compound, space group, case, method, remark, transition level above valence band (+1/0) [eV]
InBiBa₂S₅, Cmc2₁, Pb(Bi) center, ML-HSE06 hybrid DFT, further charges may be stable, 0.51
InCd₂AgSe₄, I-42m, Sn(In) center, ML-r²SCAN+rVV10 with HSE06 band edges, further charges may be stable, 1.19